Calculated results with some random noise added

At the approximate DFT-HSE06 level, an O self-interstitial in monoclinic Ga2O3 shows a (2−/0) thermodynamic transition level above the valence band edge of 2.89 eV.

According to approximate DFT-HSE06, a pair made of Ca on the Al site and Zr on the Al site in α-Al2O3 has a (−/0) thermodynamic transition level above the valence band edge of 6.15 eV.